The (001) facet of intermetallic Pt$_{4}$CuAu (Cm) was studied in ML-RPBE, where its RPBE adsorption energy of CH$_{3}$ equals 1.0 eV.